monoclinic BeSeO3 [P21/c] by ML-r2SCAN meta-GGA -> estimated min. direct gap 5.10 eV